Approximate values: calculated results with some random noise added.

System: the C-doped Ru (10-12) GB (model 2, dopants at interstitial site 3 and the open substitutional site); functional: approximate r2SCAN (Ansatz, on a learned potential's structure, mesh ang: 45); segregation energy per defect: -0.14 eV.
Next is diffusion of Mo-site vanadium via Mo vacancies in bcc Mo (Im-3m, no. 229), where approximate DFT (r2SCAN) puts the vacancy formation energy at 3.51 eV.
We report the approximate hybrid DFT (HSE06) binding energy (positive if they attract) (Fermi level at mid-gap) for an Y–In defect pair (Y_{Sn}–In_{Sn}) in romarchite (SnO) as 0.27 eV.
Turning to a Cd–Be defect pair (Cd_{In}–Be_{In}) in zincblende InP (F-43m, no. 216) (remark: the host may rearrange around Be_In–Cd_In(0)), the approximate hybrid DFT (HSE06) metastable transition level below conduction band (0/-1) amounts to about 0.8 eV.
Approximate DFT (r2SCAN) predicts the unrelaxed work of separation for crystalline NbZrC2 on amorphous ZrO2 with 7 O/nm² between them (remark: a learned potential made the glass) to be 2.8 J/m².
Approximate DFT (r2SCAN) | S in place of As at the interface of Al0.5Ga0.5As on GaAs(001) (0.78×10¹⁴ per cm²) | segregation energy (from the interior of Al0.5Ga0.5As) | -0.01 eV
For the electron barrier for a cubic SmRh(110) contact to cubic NiO(100) (remark: this method failed a lab check: a barrier's change between two metals on one substrate; 4f levels left out), the approximate r2SCAN+rVV10 with HSE06 band edges value is about 1.70 eV.
The approximate hybrid DFT (HSE06) value of the metastable transition level below conduction band (-6/-7) for an Y–W defect pair (Y_{Zr}–W_{Hf}) in monoclinic ordered Hf0.5Zr0.5O2 (Pc, no. 7, ordered alloy structure) (remark: some electrons of W_Hf–Y_Zr(-7) may be the host's own; W_Hf–Y_Zr(-7) may not be converged) is about 0.07 eV.
Estimated transition level above valence band (-2/-3) for a vacancy–In defect pair (V_{O}–In_{Hf}) in monoclinic HfO2 (P21/c, no. 14) (approximate PBE0): 5.9 eV.
At the approximate DFT (r2SCAN) level, the upper bound on the migration barrier (in all three dimensions) for La migration by the interstitial mechanism in ZrSiO4 (I41/amd, zircon-type, charge +3) (remark: In r2SCAN a form with the displaced host atom further from the guest, or the host further rearranged, lies up to 0.2 eV below the lowest compact form) is 2.25 eV.
Based on approximate r2SCAN (Ansatz, relaxing), the segregation energy per defect for a Σ11(113) grain boundary in Co with H in hole 1 is estimated at about 0.30 eV.
The short answer is that the approximate DFT (r2SCAN) migration barrier (in all three dimensions) for diffusion of Zr-site Ag via Zr vacancies in rocksalt ZrN (Fm-3m, no. 225) is 3.53 eV.
Question: For crystalline PtRe on top of amorphous ZrO2 (remark: a learned potential made the glass), what is the unrelaxed work of separation in approximate DFT (r2SCAN)? Answer: 2.3 J/m².
Modelling Al on Zn's site next to a vacancy of O in wurtzite ZnO (P63mc) with approximate DFT (r2SCAN), one finds that the lowest energy found relative to the nearest pair (charge +3, 4.57 Å apart) is -0.48 eV.
The approximate DFT (r2SCAN) data give the upper bound on the migration barrier (in all three dimensions) for P diffusing interstitially in bulk 2H-WS2 (P63/mmc, no. 194, 1- charge state) as 4.1 eV.
